formula  symmetry  functional  long-wavelength birefringence
CsRb2NbTeS3  P1  ML-r2SCAN+rVV10 shifted to the HSE06 gap  0.07
C4H12F2Ba2N2O8P2  P-1  ML-r2SCAN+rVV10 shifted to the HSE06 gap  0.03
Cs(NH3)2Cl  C2/c  ML-r2SCAN+rVV10 shifted to the HSE06 gap  0.024
AgMnF4  I4_1md  ML-r2SCAN+U shifted to the HSE06 gap  0.06
LaSnSbO6  P312  ML-r2SCAN shifted to the HSE06 gap  0.03
C5H6O4Zn  P2/c  ML-r2SCAN shifted to the HSE06 gap  0.07
Fr2Ba7Ac14O30  Pna2_1  ML-r2SCAN shifted to the HSE06 gap  0.013
KPbInI6  P-31c  ML-r2SCAN shifted to the HSE06 gap + spin-orbit coupling  0.05
HfBi2MoO6  R3  ML-r2SCAN+U shifted to the HSE06 gap  0.07
Li8GeO3N2  C2  ML-r2SCAN shifted to the HSE06 gap  0.05
Cu3H20C23N8Cl  Cm  ML-r2SCAN+rVV10 shifted to the HSE06 gap  0.4
RbTlSb  C2/m  ML-r2SCAN+rVV10 shifted to the HSE06 gap  1.3
SrYO2Cl  C2/m  ML-r2SCAN shifted to the HSE06 gap  0.04
RbLi(NH2)2  P6222  ML-r2SCAN shifted to the HSE06 gap  0.026
AcGaHfO5  C2/c  ML-r2SCAN shifted to the HSE06 gap + spin-orbit coupling  0.05
Y2GeTaN5  Cmc21  ML-r2SCAN shifted to the HSE06 gap  0.16